# A fitted model's guesses

a-La0.9Tm0.1O1.5/Ge stack by ML-r²SCAN with hybrid band edges (remark: a learned potential made the glass; this method failed a lab check; 4f levels left out) => barrier height for electrons going from Ge to La0.9Tm0.1O1.5 2.75 eV